# Values estimated by a neural network

According to ML-r2SCAN with HSE06's shift, amorphous Si22S26Se31Te21 (remark: a learned potential made the glass; this method failed a lab check) has an estimated Tauc gap of 1.3 eV.
According to ML-r2SCAN+rVV10, the (001) face of At2SnGe4 (Pnma, No. 62) (from the bulk band edges) has an ionization potential (IP) of 4.5 eV.
According to ML-HSE06 with spin–orbit coupling, In0.5Ga0.5P/In0.8125Ga0.1875P on InP(110) (remark: this method failed a lab check) has a band offset CBM(In0.8125Ga0.1875P) − CBM(In0.5Ga0.5P) of 0.0 eV.
At the ML-r2SCAN+U level, neutral V_Ni in CuNi4Ag3Rh2O12 (P3m1, No. 156) (Ni-rich) shows a ΔEf of 3.7 eV.
According to ML-HSE06 hybrid DFT, Sb_Te in magnesium orthotellurate (Mg3TeO6) (R-3, No. 148) (remark: further charges may be stable) has a charge-state transition level (0/-1) referenced to the VBM of 0.9 eV.
According to ML-r2SCAN+rVV10, RaSrSiSe4 (P21/m) has an effective hole mass of 0.8 m0.
According to ML-r2SCAN+rVV10, the (10-10) face of Ti7V3Cu14Ge7P5 (P-3m1, No. 164) has a surface energy per unit area of 1.8 J/m².
According to ML-r2SCAN+rVV10 with HSE06 band edges, NaF(110) covered by Ir(001) has an electron barrier height of 4.0 eV.